# Machine-learning estimates for possibly hypothetical materials (not simulated directly)

* aluminium oxide [Pbcn, No. 60], substitutional Mo impurity at the Al site, in the growth that favours it most: ML-r²SCAN with HSE06 band edges (remark: further charges may be stable) formation energy E<sub>f</sub> of the defect with charge +1 for a Fermi level at the top of the valence band -1.92 eV
* GaZnAgSe<sub>3</sub> [Cm, No. 8], antisite Zn on the Ag sublattice, in the growth that favours it most: ML-r²SCAN+rVV10 with HSE06 band edges (remark: further charges may be stable) formation energy E<sub>f</sub> of the defect with charge +1 for a Fermi level at the top of the valence band -0.30 eV